# Estimates from a network trained on simulations for known or invented materials

Crystal, Space group, System, Functional, Remark, Transition level above valence band (0/-1) [eV]
lutetium orthoniobate (LuNbO₄), #88, substitutional W on the Nb site, ML-r2SCAN with HSE06 band edges, further charges may be stable, 4.97